Estimates, from a fitted model

ML-estimated band gap energy [eV]:
BiAgBaSe3 | 1.0
SnH5CI2.53Br0.47N2 | 1.7
AgInMg2Te4 | 1.7
Lu2O2.98Se0.02 [Ia-3] | 5.5
CdBr3 | 3.5
WZrO4 | 1.3
Ba1.01Sr0.99ZnSO6 | 5.6
Ba0.25Sr0.75CeO3 | 3.8